an ML model of a learned potential predicts that amorphous Si59Mg19La16Al6 oxide has a dens. of 3.16 g/cm3. an ML model of a learned potential predicts that amorphous Sb11Ge5Se75S9 has a dens. of 4.24 g/cm3. an ML model of a learned potential gives glassy 60Al2O3–21.8Ta2O5–18.2SiO2 (mol%) a dens. of 4.30 g/cm3. an ML model of a learned potential gives amorphous Ge24Sb76 a dens. of 5.60 g/cm3. an ML model of a learned potential predicts that glassy P19Sb14Hg5Se42Te20 has a dens. of 4.83 g/cm3. an ML model of a learned potential predicts that glassy Ge15Sb13As72 has a dens. of 4.93 g/cm3. an ML model of a learned potential gives amorphous Si25S75 a dens. of 1.79 g/cm3. an ML model of a learned potential gives amorphous Y37Al33Sc30 oxide a dens. of 4.14 g/cm3. an ML model of a learned potential gives glassy 72.2SiO2–18.3La2O3–9.5TiO2 (mol%) a dens. of 3.69 g/cm3. an ML model of a learned potential predicts that glassy Ge49Si6Se45 has a dens. of 4.50 g/cm3. an ML model of a learned potential gives glassy 69.8SiO2–16.9MgO–5.8Ta2O5–7.4CaO (mol%) a dens. of 3.06 g/cm3. an ML model of a learned potential predicts that glassy 65.8SiO2–24.2Al2O3–10.1Y2O3 (mol%) has a dens. of 2.87 g/cm3.